Machine-learning estimates, not calculations

crystal & space group & case & method & result \\
\hline
bixbyite In2O3 & Ia-3 & interstitial Cl next to interstitial Na & ML-predicted hybrid DFT (HSE06) & association energy (> 0 is attractive) for Fermi level at the host's own trapped hole's level -0.12 eV \\
wurtzite GaN & P63mc & Ti on Ga's site next to interstitial Ni & surrogate hybrid DFT (HSE06) & association energy (> 0 is attractive) for (Ti$_{\mathrm{Ga}}$-Ni$_{\mathrm{i}}$)$^{•••}$ formed from Ti$_{\mathrm{Ga}}^{•}$ + Ni$_{\mathrm{i}}^{••}$ -1.08 eV \\
4H-SiC & - & complex of vanadium on the C site and P on the Si site & ML-predicted hybrid DFT (HSE06) & association energy (> 0 is attractive) for (P$_{\mathrm{Si}}$-vanadium$_{\mathrm{C}}$)$^{••}$ formed from P$_{\mathrm{Si}}^{•}$ + vanadium$_{\mathrm{C}}^{•}$ 0.13 eV \\
m-HfO$_2$ & - & H–Cu defect pair (H$_{\mathrm{i}}$–Cu$_{\mathrm{i}}$) & ML-predicted hybrid DFT (HSE06) & association energy (> 0 is attractive) for Fermi energy at mid-gap 0.02 eV \\
theta-Al$_2$O$_3$ & - & Te–In defect pair (TeO–InAl) & estimated hybrid DFT (HSE06) & association energy (> 0 is attractive) for Fermi energy at the conduction band edge 0.25 eV \\
diamond cubic Si & Fd-3m & interstitial C next to interstitial Si & surrogate hybrid DFT (HSE06) & association energy (> 0 is attractive) for neutral pair from neutral constituents 3.27 eV \\
monoclinic ZrO$_2$ & P2$_1$/c, #14 & Sc–In defect pair (ScZr–InZr) & estimated hybrid DFT (HSE06) & association energy (> 0 is attractive) for (In$_{\mathrm{Zr}}$-Sc$_{\mathrm{Zr}}$)′′ formed from In$_{\mathrm{Zr}}$′ + Sc$_{\mathrm{Zr}}$′ -0.14 eV \\
Ge & - & Li–Sr defect pair (Li$_{\mathrm{i}}$–Sr$_{\mathrm{Ge}}$) & ML-estimated hybrid DFT (HSE06) & association energy (> 0 is attractive) for (Sr$_{\mathrm{Ge}}$-Li$_{\mathrm{i}}$)$^{•}$ formed from Sr$_{\mathrm{Ge}}^{×}$ + Li$_{\mathrm{i}}^{•}$ 0.5 eV \\
β-Ga$_2$O$_3$ & C2/m, #12 & Mo–Be defect pair (MoGa–BeGa) & surrogate hybrid DFT (HSE06) & association energy (> 0 is attractive) for (Be$_{\mathrm{Ga}}$-Mo$_{\mathrm{Ga}}$)$^{×}$ formed from Be$_{\mathrm{Ga}}$′ + Mo$_{\mathrm{Ga}}^{•}$ 0.55 eV \\
monoclinic ZrHfO$_4$ & Pc, #7 & Cu–C defect pair (Cu$_{\mathrm{i}}$–C$_{\mathrm{O}}$), ordered arrangement of the alloy atoms & ML-hybrid DFT (HSE06) & association energy (> 0 is attractive) for (C$_{\mathrm{O}}$-Cu$_{\mathrm{i}}$)$^{•••}$ formed from C$_{\mathrm{O}}^{••}$ + Cu$_{\mathrm{i}}^{•}$ 0.49 eV \\
β-Si$_3$N$_4$ & - & Zr–Li defect pair (ZrSi–LiSi) & ML-predicted hybrid DFT (HSE06) & association energy (> 0 is attractive) for neutral pair from neutral constituents 0.67 eV \\
AlN & - & O–Mn defect pair (O$_{\mathrm{i}}$–Mn$_{\mathrm{Al}}$) & ML-hybrid DFT (HSE06) & association energy (> 0 is attractive) for (Mn$_{\mathrm{Al}}$-O$_{\mathrm{i}}$)′ formed from Mn$_{\mathrm{Al}}$′ + O$_{\mathrm{i}}^{×}$ 0.54 eV \\